Q: What does ML-r²SCAN+U shifted to the HSE06 gap give for MgCoO(PO4) (P-1)?
A: The onset of direct absorption at 1 per μm is 2.93 eV.